Properties predicted by machine learning for known or invented materials (not first-principles results):

Q: What does ML-DFT (r2SCAN) give for Al2 O7 Si2 [C2/c, no. 15]?
A: The mean lattice thermal conductivity with one isotope of each element at 300 K by the Boltzmann equation in r2SCAN is 21.7 W/(m K).